{"formula": "Ca7SiN6", "sg": "Pbcn", "xc": "ML-HSE06 hybrid DFT", "electronic polarizability [Å³ per formula unit]": 30}
{"formula": "La2Ag2Te3Se", "sg": "Cm", "xc": "ML-r2SCAN+rVV10", "dE_g/dP [meV/GPa]": -38}
{"formula": "Mn2Pt5Ga", "sg": "Pbam", "xc": "ML-r2SCAN meta-GGA", "minimum unscreened plasma energy over polarizations [eV]": 3.3}
{"formula": "Nb2FeRh", "sg": "Ama2", "xc": "ML-r2SCAN meta-GGA", "solar-weighted absorptance of an optically thick sample [%]": 35}
{"formula": "MgGe4N6", "sg": "Pnnm", "xc": "ML-r2SCAN meta-GGA", "elastic constant C66 [GPa]": 70}
{"formula": "InZr3H15", "sg": "R-3c", "xc": "ML-r2SCAN meta-GGA", "transverse sound velocity [km/s]": 3.1}
{"formula": "RbCaBr3", "sg": "Pnma", "case": "(100) surface", "xc": "ML-r2SCAN+rVV10", "occupied surface-state level above the bulk VBM [eV]": 0.6}
{"formula": "ordered In0.125Al0.875As", "sg": "F-43m", "xc": "ML-r2SCAN meta-GGA", "polaron binding energy for holes [meV]": 15}
{"formula": "ScFe4Pt5Sn5", "sg": "R3m", "xc": "ML-r2SCAN meta-GGA", "B [GPa]": 134}
{"formula": "CrIn31P32", "sg": "Cmm2", "xc": "ML-r2SCAN+rVV10", "me*[001] [m_0]": 0.5}
{"formula": "Na2AgVTe4", "sg": "Fddd", "xc": "ML-r2SCAN+rVV10", "cell volume per atom [Å³ per atom]": 31}
{"formula": "CsSeTe6", "sg": "Cc", "xc": "ML-HSE06 hybrid DFT", "predicted band gap including spin-orbit coupling [eV]": 0.7}
{"formula": "Sr3Li2Ti8V3P16", "sg": "R-3m", "xc": "ML-r2SCAN meta-GGA", "magnetic energy difference ΔE = E_other − EFM (lowest-energy other order) [meV per magnetic atom]": -8}
{"formula": "Ba3Sr6Y8Al2In14Ag13", "sg": "P-4m2", "xc": "ML-r2SCAN meta-GGA", "ρ0λ product [×10⁻¹⁶ Ω m²]": 30}
{"formula": "TiNbTe2(103) slab", "sg": "P4/mmm", "xc": "ML-r2SCAN meta-GGA", "tensile surface stress τ averaged over in-plane directions [N/m]": 0.8}
{"formula": "Zr3VSe8", "sg": "R-3m", "xc": "ML-r2SCAN+rVV10", "saturation magnetization [T]": 0.05}